Ag3InHfO5 in P4mm, neutral In vacancy, In-rich | ML-r2SCAN | E_f 7.16 eV
CrFe3Sc2 in P63/mmc, neutral vacant Cr site, Cr-rich | ML-r2SCAN | E_f 1.56 eV